Estimated by a model fitted to DFT

With estimated r²SCAN, we obtain for diffusion of C-site K via C vacancies in hexagonal SiC (P63mc) (4H, +1 charge state) a migration barrier of 4.61 eV.